crystal & symmetry & functional & specific surface energy [J m-2] \\
\hline
WNiRh(110) slab & Imm2, no. 44 & ML-r2SCAN & 2.58 \\
Ta6Al2Ir9As(110) slab & C2, no. 5 & ML-r2SCAN & 2.28 \\